Approximate values from a learned model for materials that may not exist

## SrCaAu2Zn2 (space group P-3m1), (10-14) surface
ML-r2SCAN meta-GGA results
work function φ: 3.1 eV

## Al3RuPt5W (space group P-6), (12-31) surface
ML-r2SCAN meta-GGA results
work function φ: 4.9 eV